compound & symmetry & system & theory & remark & trap level E$_t$ − E$_v$ (+1/0) [eV] \\
\hline
orthorhombic H$_2$CdTeS$_4$ & Pmn2$_1$, no. 31 & cadmium on the hydrogen site (CdH) & ML-r²SCAN with HSE06 band edges & further charges may be stable & 1.46 \\
orthorhombic Al$_2$Ga$_2$As$_2$O$_9$ & Pbam, no. 55 & substitutional sulfur impurity at the arsenic site (SAs) & ML-HSE06 & further charges may be stable & 2.79 \\
SrSnO3 & Pnma & Cl on O's site & ML-r²SCAN with HSE06 band edges & further charges may be stable & 3.53 \\
monoclinic indium chromium selenide InCrSe$_3$ & P2$_1$/m, no. 11 & chromium monovacancy (VCr) & ML-HSE06 & further charges may be stable & 0.23 \\
TlY(SO4)2 & P-3m1 & interstitial Y & ML-HSE06 & further charges may be stable & 4.93 \\
orthorhombic InMg$_2$SbN$_4$ & Pmn2$_1$, no. 31 & substitutional tellurium impurity at the nitrogen site (TeN) & ML-HSE06 & further charges may be stable & 2.26 \\
BaSr2O3 & P-3m1 & La on Sr's site & ML-DD-RSH-CAM & further charges may be stable & 5.56 \\
rhombohedral magnesium cadmium sulfide Mg$_4$CdS$_5$ & R$\bar{3}$m, no. 166 & cadmium on the magnesium site (CdMg) & ML-DD-RSH-CAM & further charges may be stable & 0.17 \\
LiSr2CuP2 & P-6m2 & P on Sr's site & ML-HSE06 & further charges may be stable & 0.27 \\
monoclinic VNbMg$_8$B$_2$O$_{16}$ & P2$_1$, no. 4 & substitutional praseodymium impurity at the magnesium site ($\mathrm{Pr_{Mg}}$) & ML-HSE06 & further charges may be stable; 4f levels left out & 3.11 \\
orthorhombic Sc$_2$Mo$_3$O$_{12}$ (scandium molybdate) & Pbcn, no. 60 & interstitial hydrogen ($\mathrm{H_{i}}$) & ML-r²SCAN with HSE06 band edges & further charges may be stable & 4.09 \\
monoclinic SnCdCu$_2$TeSe$_3$ & Cm, no. 8 & substitutional magnesium impurity at the copper site (MgCu) & ML-r²SCAN+rVV10 with HSE06 band edges & further charges may be stable & 0.59 \\
hexagonal ZnO (zinc oxide) & P6$_3$mc, no. 186 & substitutional aluminum impurity at the zinc site (AlZn) & ML-DD-RSH-CAM & further charges may be stable & 3.90 \\
monoclinic Zr$_2$Hf$_3$Sr$_{10}$H$_{10}$O$_{15}$ & C2/m, no. 12 & oxygen monovacancy (VO) & ML-DD-RSH-CAM & further charges may be stable & 4.45 \\
monoclinic aluminum zinc copper chloride Al$_4$Zn$_3$CuCl$_{20}$ & Pc, no. 7 & zinc self-interstitial ($\mathrm{Zn_{i}}$) & ML-HSE06 & further charges may be stable & 2.25 \\
rhombohedral BS (boron monosulfide) & R$\bar{3}$m, no. 166 & substitutional fluorine impurity at the sulfur site (FS) & ML-HSE06 & further charges may be stable & 1.02 \\
orthorhombic Ba$_5$SiSb$_2$ & Pnma, no. 62 & substitutional tin impurity at the silicon site (SnSi) & ML-r²SCAN+rVV10 with HSE06 band edges & further charges may be stable & 0.10 \\
wurtz-kesterite SnCdAg$_2$S$_4$ & - & substitutional gallium impurity at the cadmium site (GaCd) & ML-r²SCAN+rVV10 with HSE06 band edges & further charges may be stable & 1.57 \\
rhombohedral bismuth zinc zirconium oxide Bi$_2$ZnZrO$_6$ & R3, no. 146 & substitutional aluminum impurity at the zinc site (AlZn) & ML-r²SCAN with HSE06 band edges & further charges may be stable & 3.35 \\
BeCr2Se4 & Fd-3m & Be on Cr's site & ML-HSE06 & further charges may be stable & 0.07 \\
tetragonal Ga$_3$CuAs$_2$Se$_2$ & P$\bar{4}$m2, no. 115 & substitutional iridium impurity at the copper site (IrCu) & ML-r²SCAN with HSE06 band edges & further charges may be stable & 0.61 \\
InCr5S8 & P1 & Sn on In's site & ML-r²SCAN+rVV10 with HSE06 band edges & further charges may be stable & 1.22 \\
spinel MgY$_2$Se$_4$ & - & substitutional bromine impurity at the selenium site (BrSe) & ML-HSE06 & further charges may be stable & 2.15 \\
trigonal Cd$_2$Zn$_2$Se$_3$O & P321, no. 150 & substitutional promethium impurity at the zinc site (PmZn) & ML-r²SCAN+rVV10 with HSE06 band edges & further charges may be stable; 4f levels left out & 1.50 \\